Surrogate-model predictions

Calculations on Nb3Sn(110) grown on Ti2O3(01-12) with ML-r2SCAN+rVV10 yield an ideal work of separation (W_sep) of 2.87 J/m².
With ML-r2SCAN+rVV10, we obtain for TiO(001) grown on BP(110) (remark: this method failed a lab check: work of separation) an ideal work of separation (W_sep) of 2.36 J/m².
With ML-r2SCAN+rVV10, we obtain for YB6(110) grown on Sc5Si3(10-10) an ideal work of separation (W_sep) of 3.81 J/m².
With ML-r2SCAN+rVV10, we obtain for the In(101)/V-terminated V3Si(001) (A15 type) interface (remark: this method has passed no lab check, and failed one on pairs that react) a separation work of 2.42 J/m².
With ML-r2SCAN+rVV10, we obtain for Ag(100) grown on Mg2Ge(110) (remark: this method failed a lab check: work of separation) an ideal work of separation (W_sep) of 1.62 J/m².
With ML-r2SCAN+rVV10, we obtain for Y3Ge4(001) grown on Pt(110) an ideal work of separation (W_sep) of 4.7 J/m².
With ML-r2SCAN+rVV10, we obtain for Mo5Ge3(100) grown on BaNiO3(11-20) (remark: this method failed a lab check: work of separation) an ideal work of separation (W_sep) of 2.03 J/m².
Calculations on KTaO3(100) grown on TiO2(112) [I4_1/amd] with ML-r2SCAN+rVV10 yield an ideal work of separation (W_sep) of 1.22 J/m².
With ML-r2SCAN+rVV10, we obtain for NiCl2(0001) grown on monoclinic Ga2O3(100) an ideal work of separation (W_sep) of 0.3 J/m².
With ML-r2SCAN+rVV10, we obtain for PdHg(110) grown on LiI(110) (remark: this method failed a lab check: work of separation) an ideal work of separation (W_sep) of 0.55 J/m².
Calculations on Ti(0001) grown on ScAlN2(100) [wurtzite (11-20)] with ML-r2SCAN+rVV10 (remark: this method failed a lab check: work of separation) yield an ideal work of separation (W_sep) of 3.78 J/m².
Calculations on Ti3SiC2(0001) grown on RuO2(101) with ML-r2SCAN+rVV10 yield an ideal work of separation (W_sep) of 5.64 J/m².
Calculations on PbI2(0001) [4H polytype] grown on GaAs(110) with ML-r2SCAN+rVV10 yield an ideal work of separation (W_sep) of 0.2 J/m².
With ML-r2SCAN+rVV10, we obtain for NdTe(100) grown on Cu2CdGeTe4(110) (remark: this method failed a lab check: work of separation) an ideal work of separation (W_sep) of 0.82 J/m².
Calculations on Sc5Si3(0001) grown on TaN(11-20) [P-6m2] with ML-r2SCAN+rVV10 yield an ideal work of separation (W_sep) of 3.15 J/m².
With ML-r2SCAN+rVV10, we obtain for Nb3Ge(100) grown on Nb3Si(100) an ideal work of separation (W_sep) of 4.87 J/m².
Calculations on TmIn3(100) grown on Nb2AlC(10-10) with ML-r2SCAN+rVV10 yield an ideal work of separation (W_sep) of 2.09 J/m².
Calculations on Pnma Sr2Ge(010) on Fm-3m Li2Te(111) with ML-r2SCAN+rVV10 yield an ideal work of separation (W_sep) of 0.71 J/m².
Calculations on ThRh3(111) grown on RuP2(001) with ML-r2SCAN+rVV10 (remark: this method failed a lab check: work of separation) yield an ideal work of separation (W_sep) of 3.94 J/m².
With ML-r2SCAN+rVV10, we obtain for Ge3N4(10-10) grown on BeS(110) an ideal work of separation (W_sep) of 1.19 J/m².
With ML-r2SCAN+rVV10, we obtain for Au(110) grown on CoB(210) an ideal work of separation (W_sep) of 2.67 J/m².
With ML-r2SCAN+rVV10, we obtain for P-3m1 Ta2C(0001) on Im-3m Na(111) an ideal work of separation (W_sep) of 1.6 J/m².
Calculations on RuB2(001) grown on Ho(0001) with ML-r2SCAN+rVV10 yield an ideal work of separation (W_sep) of 4.28 J/m².
Calculations on Ga2AsP(100) [zincblende (110)] grown on CaMg2Sb2(0001) with ML-r2SCAN+rVV10 yield an ideal work of separation (W_sep) of 0.88 J/m².